Estimates, from a fitted model

# ML-estimated forbidden gap [eV]; ML-estimated thermal conductivity κ [W m⁻¹ K⁻¹]
K2Cu2TiTe4 (space group P4_2/mcm, #132) = 1.3 1.0
K2MgSe10 = 1.8 0.68
NaSc3Sb2S10 (space group I4_1/a, #88) = 1.8 1.2
Rb3B6ClO10 = 6.8 2.0
Pb0.9Sr0.1Te = 0.44 1.3
Ce9Ta7O31 = 2.9 2.5
NaVNiTe2O8 = 2.4 1.4
Cs2I6Sn0.8Ti0.2 = 1.1 0.34